These calculated values have been blurred a little, so none is exact

Formula & Space group & Case & Theory & Remark & Result \\
\hline
germanium & - & Al diffusing interstitially, 1+ charge state & approximate HSE06 hybrid DFT & - & Em (3D) 1.35 eV \\
zinc monoxide & - & migration of the Mg_Zn–v_Zn pair, 2- charge state & approximate r2SCAN meta-GGA & - & migration barrier in the (0 0 1) plane 0.53 eV \\
ordered zinc-blende Si₀.₅Ge₀.₅ & - & Cr diffusing interstitially, 1+ charge state, unpaired electrons: 5 & approximate r2SCAN meta-GGA & - & Em (3D) 0.77 eV \\
cuprite red copper oxide & - & Ag diffusing interstitially, 1+ charge state & approximate r2SCAN meta-GGA & The lowest form's or the saddle's largest moves, in the smaller cell and then in HSE06, add up to over 0.8 Å, so HSE06's value is less sure & Em (3D) 0.17 eV \\
copper & - & migration of the Ag_Cu–v_Cu pair & approximate r2SCAN meta-GGA & - & Em (3D) 0.65 eV \\
bixbyite diindium trioxide & - & Zn diffusing interstitially, 2+ charge state & approximate r2SCAN meta-GGA & - & Em (3D) 0.42 eV \\
rutile germanium(IV) oxide & - & K diffusing interstitially, 1+ charge state & approximate r2SCAN meta-GGA & - & ΔEm ([0 0 1] direction) 0.16 eV \\
TiO2 & P42/mnm & In migration by the interstitial mechanism, rutile, charge +3 & approximate r2SCAN meta-GGA & In r2SCAN a form with the displaced host atom further from the guest, or the host further rearranged, lies up to 0.5 eV below the lowest compact form & Em (3D) 1.12 eV \\
corundum aluminum(III) oxide & - & migration of the Be_Al–v_Al pair, 4- charge state & approximate HSE06 hybrid DFT & The guest and the vacancy have formal charges of one sign, so they may repel, and be kept together only by the definition & migration barrier in the (0 0 1) plane 2.3 eV \\
3C-carborundum & - & migration of the N_Si–v_Si pair, 1+ charge state, unpaired electrons: 2 & approximate r2SCAN meta-GGA & In r2SCAN a form with the empty site further from the guest, or the host further rearranged, lies up to 0.4 eV below the lowest compact form; In r2SCAN the search met a form with two or more host atoms on other elements' sites, 6.0 eV under the path's top; The r2SCAN search in 128 sites also met a path whose top is at only about 4.5 eV & Em (3D) 6.16 eV \\
CdTe & F-43m & In migration by the vacancy mechanism, zinc-blende, on Cd's site, paired with a vacancy of Cd, charge -1 & approximate HSE06 hybrid DFT & - & Em (3D) 1.63 eV \\
fluorite-type calcium difluoride & - & Cr diffusing interstitially, 3+ charge state, unpaired electrons: 3 & approximate r2SCAN meta-GGA & - & Em (3D) 2.26 eV \\
bixbyite yttrium sesquioxide & - & P diffusing interstitially, 1- charge state & approximate r2SCAN meta-GGA & - & Em (3D) 1.02 eV \\
tetragonal tin(II) oxide & - & W diffusing interstitially, 3+ charge state, unpaired electrons: 1 & approximate HSE06 hybrid DFT & r2SCAN's barrier changed by +0.41 eV from the smaller supercell to the larger, so it may not be converged in the cell's size & migration barrier in the (0 0 1) plane 2.56 eV \\
bulk 2H-tungsten(IV) selenide & - & migration of the N_Se–v_Se pair, 1- charge state & approximate r2SCAN meta-GGA & - & migration barrier in the (0 0 1) plane 2.52 eV \\
zircon-type ZrSiO₄ & - & La diffusing interstitially, 3+ charge state & approximate r2SCAN meta-GGA & In r2SCAN a form with the displaced host atom further from the guest, or the host further rearranged, lies up to 0.2 eV below the lowest compact form & ΔEm ([0 0 1] direction) 1.46 eV \\
rhombohedral lanthanum aluminium oxide & - & Zr diffusing interstitially, 2+ charge state, unpaired electrons: 2 & approximate r2SCAN meta-GGA & In HSE06 the form with 0 unpaired electrons is 0.20 eV lower, and its own barrier is 2.22 eV & Em (3D) 1.82 eV \\
wurtzite beryllium monoxide & - & Ni diffusing interstitially, neutral charge state & approximate r2SCAN meta-GGA & - & migration barrier in the (0 0 1) plane 0.66 eV \\
magnesium monoxide & - & N diffusing interstitially, 1- charge state & approximate HSE06 hybrid DFT & - & Em (3D) 1.54 eV \\
HfO2 & P21/c & Ta migration by the interstitial mechanism, monoclinic, charge +5 & approximate HSE06 hybrid DFT & - & ΔEm ([1 0 1] direction) 1.7 eV \\
hexagonal lanthanum sesquioxide & - & Au diffusing interstitially, 1- charge state & approximate HSE06 hybrid DFT & In r2SCAN a form with the displaced host atom further from the guest, or the host further rearranged, lies up to 0.2 eV below the lowest compact form & migration barrier in the (0 0 1) plane 0.9 eV \\
ordered crystalline indium gallium zinc oxide & - & Al diffusing interstitially, 3+ charge state & approximate r2SCAN meta-GGA & r2SCAN's barrier changed by +0.46 eV from the smaller supercell to the larger, so it may not be converged in the cell's size; In r2SCAN a form with the displaced host atom further from the guest, or the host further rearranged, lies up to 0.2 eV below the lowest compact form & ΔEm ([0 1 0] direction) 1.89 eV \\
β-trisilicon tetranitride & - & Hf diffusing interstitially, 2+ charge state, unpaired electrons: 2 & approximate r2SCAN meta-GGA & - & ΔEm ([0 0 1] direction) 0.55 eV \\
zinc monoselenide & - & migration of the Be_Zn–v_Zn pair, 2- charge state & approximate r2SCAN meta-GGA & - & Em (3D) 1.63 eV \\